Learned estimates of DFT results for materials that may not exist (not calculations)

Calculations on GeTe(100) [Fm-3m] on an YCuS₂(001) [Pnma] substrate with ML-r²SCAN+rVV10 with HSE06 band edges yield a valence-band offset (GeTe minus YCuS₂) of 1.75 eV.